RbTaI₆ in C2/c was studied in ML-r2SCAN with spin–orbit coupling, where its spin splitting ΔCB equals 0 meV.
Ge11H17CdCl2N3 in P-1 was studied in ML-r2SCAN with spin–orbit coupling, where its spin splitting ΔCB equals 0 meV.
Ce₂ZrO₆ in P2₁/m was studied in ML-r2SCAN with spin–orbit coupling, where its spin splitting ΔCB equals 0 meV.
Sr₃Ga₂(TeO₃)₆ in R3m was studied in ML-r2SCAN with spin–orbit coupling, where its spin splitting ΔCB equals 5 meV.
Na3Li5F8 in R-3m was studied in ML-r2SCAN with spin–orbit coupling, where its spin splitting ΔCB equals 0 meV.
Cs3Rb5Cl8 in R-3m was studied in ML-r2SCAN with spin–orbit coupling, where its spin splitting ΔCB equals 0 meV.
B₁₁H₁₉Cl₂NO₃PdS₂ in P1̄ was studied in ML-r2SCAN with spin–orbit coupling, where its spin splitting ΔCB equals 0 meV.
La₃Lu₅O₁₂ in Pbcn was studied in ML-r2SCAN with spin–orbit coupling, where its spin splitting ΔCB equals 0 meV.
Within ML-r2SCAN with spin–orbit coupling, Na₂V₈O₂₁ in Ama2 is found to have a spin splitting ΔCB of 0 meV.
Within ML-r2SCAN with spin–orbit coupling, K₂LiAsBr₆ in P6₃/mmc is found to have a spin splitting ΔCB of 0 meV.
Within ML-r2SCAN with spin–orbit coupling, Mg2NdAgTe4 in P2/m is found to have a spin splitting ΔCB of 0 meV.
Within ML-r2SCAN with spin–orbit coupling, Rb₂TlAs in Amm2 is found to have a spin splitting ΔCB of 111 meV.
Ag2MoO4 in Pnma was studied in ML-r2SCAN with spin–orbit coupling, where its spin splitting ΔCB equals 0 meV.
Na₅Pr₃Tm₂Cr₁₀O₄₀ in P4/nmm was studied in ML-r2SCAN with spin–orbit coupling, where its spin splitting ΔCB equals 0 meV.
Within ML-r2SCAN with spin–orbit coupling, Ca₆Te₆I₆Br in Pna2₁ is found to have a spin splitting ΔCB of 0 meV.
Within ML-r2SCAN with spin–orbit coupling, SrBa₂GeSe₄ in Ama2 is found to have a spin splitting ΔCB of 1 meV.
Within ML-r2SCAN with spin–orbit coupling, RbScSnF₆ in P312 is found to have a spin splitting ΔCB of 2 meV.
Within ML-r2SCAN with spin–orbit coupling, Fr₂Cs₆SO₃ in P31m is found to have a spin splitting ΔCB of 0 meV.
Within ML-r2SCAN with spin–orbit coupling, Ge₁₃H₁₀CdFNO₅ in P1 is found to have a spin splitting ΔCB of 2 meV.
Within ML-r2SCAN with spin–orbit coupling, C14H12N2NiO2 in P21/c is found to have a spin splitting ΔCB of 0 meV.
Within ML-r2SCAN with spin–orbit coupling, Sb₃₄H₂₆O₄ in P1̄ is found to have a spin splitting ΔCB of 0 meV.
SiAs9 in C2/m was studied in ML-r2SCAN with spin–orbit coupling, where its spin splitting ΔCB equals 0 meV.
Within ML-r2SCAN with spin–orbit coupling, Rb₂KNaF₄ in P2/m is found to have a spin splitting ΔCB of 0 meV.
Te4H6NiS6 in P21/c was studied in ML-r2SCAN with spin–orbit coupling, where its spin splitting ΔCB equals 0 meV.
Within ML-r2SCAN with spin–orbit coupling, La₄Ge₃PbBr₄F₁₆ in Fm3̄m is found to have a spin splitting ΔCB of 0 meV.
Within ML-r2SCAN with spin–orbit coupling, Mg₃Al₂Se₆ in Cm is found to have a spin splitting ΔCB of 0 meV.
Rb₇CuBrCl₇ in C2/m was studied in ML-r2SCAN with spin–orbit coupling, where its spin splitting ΔCB equals 0 meV.
Within ML-r2SCAN with spin–orbit coupling, Ca₃Lu₂WO₉ in P3̄m1 is found to have a spin splitting ΔCB of 0 meV.
Rb2Se2 in Pmmn was studied in ML-r2SCAN with spin–orbit coupling, where its spin splitting ΔCB equals 0 meV.
HgF3 in Pnma was studied in ML-r2SCAN with spin–orbit coupling, where its spin splitting ΔCB equals 0 meV.
K₂SrMnCl₆ in R3̄ was studied in ML-r2SCAN with spin–orbit coupling, where its spin splitting ΔCB equals 0 meV.
C₉H₁₆ZnNSn in Cc was studied in ML-r2SCAN with spin–orbit coupling, where its spin splitting ΔCB equals 0 meV.